formula & symmetry & functional & result \\
\hline
Tl2FeSeF6 & Fm-3m, no. 225 & ML-r2SCAN+U & energy separation to the next valence band of the same spin 1.385 eV \\
Au7CdZn2 & P2_1, no. 4 & ML-DFT-r2SCAN & DOS at the Fermi level 0.255 per eV per atom \\
RbBaI3 & Pnma & ML-DFT-r2SCAN & elastic modulus 13.2 GPa \\
HgUO4 & Cm, no. 8 & ML-DFT-r2SCAN & minimum lattice thermal conductivity 0.613 W/m-K \\
Cu3YTe3 & R-3, no. 148 & ML-DFT-r2SCAN & B 52 GPa \\
Mg3Tc2H2F16 & I-4m2 & ML-r2SCAN shifted to the HSE06 gap & refractive index in the long-wavelength limit 1.485 \\
AlGaSb (Al fraction 0.1875)/In0.8125Al0.1875As0.3125Sb0.6875 interface on a (001) AlAs0.25Sb0.75 substrate & - & ML-HSE06 with spin–orbit coupling & estimated band gap Eg of In0.8125Al0.1875As0.3125Sb0.6875 0.362 eV \\
Ce3Tl5 & Cmcm & ML-DFT-r2SCAN & single-crystal elastic constant C33 83 GPa \\
Ba5Pt2 & C2/c, no. 15 & ML-DFT-r2SCAN & reflectivity at 633 nm 53.1 % \\
Sr2SnMoO6 & P2_1/c, no. 14 & ML-DFT-r2SCAN & single-crystal elastic constant C33 279 GPa \\
Na2SrMg(PO4)2 & P-3, no. 147 & ML-DFT-r2SCAN & largest phonon band gap 350 1/cm \\
YBi2WO8 & Cmmm, no. 65 & ML-DFT-r2SCAN & highest plasma frequency ωp in any direction 2.45 eV \\
In26H24CuF2Bi4O8 & P-1, no. 2 & ML-r2SCAN+rVV10 shifted to the HSE06 gap & estimated absorption threshold measured from the band-gap energy 0.363 eV \\
Mg4MoO7 & Pmn2_1, no. 31 & ML-DFT-r2SCAN & single-crystal elastic constant C11 201 GPa \\
CsPd2As2 & Pnma, no. 62 & ML-DFT-r2SCAN & C_abs/V of a small sphere in water (700–1350 nm) 6.77 μm²/μm³ \\
PdAu2Zn3 & P4/mmm, no. 123 & ML-DFT-r2SCAN & single-crystal elastic constant C12 137 GPa \\